# Estimates from a network trained on simulations

orthorhombic Sn$_{2}$S$_{3}$(001) on tetragonal PbClF(001) was studied in ML-r²SCAN+rVV10 with HSE06 band edges, where its valence band offset E$_{v}$(Sn$_{2}$S$_{3}$) − E$_{v}$(PbClF) equals 2.5 eV. orthorhombic SrGd$_{2}$O$_{4}$(001) on tetragonal CdSiAs$_{2}$(110) was studied in ML-r²SCAN+rVV10 with HSE06 band edges (remark: 4f levels left out), where its valence band offset E$_{v}$(SrGd$_{2}$O$_{4}$) − E$_{v}$(CdSiAs$_{2}$) equals -2.4 eV. α-BaCu$_{2}$S$_{2}$(100) on tetragonal SnO$_{2}$(100) was studied in ML-r²SCAN+rVV10 with HSE06 band edges, where its valence band offset E$_{v}$(BaCu$_{2}$S$_{2}$) − E$_{v}$(SnO$_{2}$) equals 3.0 eV. Within ML-r²SCAN+rVV10 with HSE06 band edges, β-Ag$_{2}$MoO$_{4}$(111) on CaFe2O4-type SrIn$_{2}$O$_{4}$(100) is found to have a valence band offset E$_{v}$(Ag$_{2}$MoO$_{4}$) − E$_{v}$(SrIn$_{2}$O$_{4}$) of 0.7 eV. orthorhombic FeSe$_{2}$(010) on hexagonal InGaO$_{3}$(11$\bar{2}$0) was studied in ML-r²SCAN+rVV10 with HSE06 band edges, where its valence band offset E$_{v}$(FeSe$_{2}$) − E$_{v}$(InGaO$_{3}$) equals 2.1 eV. Within ML-r²SCAN+rVV10 with HSE06 band edges, P42/m La2Pd2O5(100) on Fd-3m ZnCr2O4(100) is found to have a valence band offset E$_{v}$(La$_{2}$Pd$_{2}$O$_{5}$) − E$_{v}$(ZnCr$_{2}$O$_{4}$) of 0.4 eV. Within ML-r²SCAN+rVV10 with HSE06 band edges, rhombohedral BaSnF₆(01-12) grown on cubic GaAs(110) is found to have a valence band offset E$_{v}$(BaSnF$_{6}$) − E$_{v}$(GaAs) of -6.3 eV. Within ML-r²SCAN+rVV10 with HSE06 band edges, R-3m RbPrSe2(0001) on P4/nmm Bi2OS2(001) (remark: 4f levels left out) is found to have a valence band offset E$_{v}$(RbPrSe$_{2}$) − E$_{v}$(Bi$_{2}$OS$_{2}$) of 1.5 eV. Within ML-r²SCAN+rVV10 with HSE06 band edges, aragonite-type NdBO$_{3}$(100) on rhombohedral LaAlO$_{3}$(11$\bar{2}$0) (remark: 4f levels left out) is found to have a valence band offset E$_{v}$(NdBO$_{3}$) − E$_{v}$(LaAlO$_{3}$) of -0.4 eV. tetragonal BiOCl(001) on cubic RbH(100), fit 2 was studied in ML-r²SCAN+rVV10 with HSE06 band edges, where its valence band offset E$_{v}$(BiOCl) − E$_{v}$(RbH) equals -3.2 eV. zinc-blende BeTe(110) on cubic PtP$_{2}$(110) was studied in ML-r²SCAN+rVV10 with HSE06 band edges, where its valence band offset E$_{v}$(BeTe) − E$_{v}$(PtP$_{2}$) equals 0.0 eV. cubic Cu$_{3}$TaSe$_{4}$(110) on trigonal SiO$_{2}$(10$\bar{1}$0) was studied in ML-r²SCAN+rVV10 with HSE06 band edges, where its valence band offset E$_{v}$(Cu$_{3}$TaSe$_{4}$) − E$_{v}$(SiO$_{2}$) equals 3.5 eV. Within ML-r²SCAN+rVV10 with HSE06 band edges, P-31m Li2ZrF6(10-10) on Cmc21 Ge2ON2(110) is found to have a valence band offset E$_{v}$(Li$_{2}$ZrF$_{6}$) − E$_{v}$(Ge$_{2}$ON$_{2}$) of -3.8 eV. Within ML-r²SCAN+rVV10 with HSE06 band edges, I-42m Cu2CdSiTe4(001) on R-3m RbHoSe2(0001), fit 2 (remark: 4f levels left out) is found to have a valence band offset E$_{v}$(Cu$_{2}$CdSiTe$_{4}$) − E$_{v}$(RbHoSe$_{2}$) of -1.0 eV. Within ML-r²SCAN+rVV10 with HSE06 band edges, Immm RbO(001) on P-421m BaTe3(001) is found to have a valence band offset E$_{v}$(RbO) − E$_{v}$(BaTe$_{3}$) of 0.4 eV. Within ML-r²SCAN+rVV10 with HSE06 band edges, tetragonal AlInP$_{2}$(100) [zincblende (110)] on orthorhombic SrZrO$_{3}$(010) is found to have a valence band offset E$_{v}$(AlInP$_{2}$) − E$_{v}$(SrZrO$_{3}$) of 2.8 eV.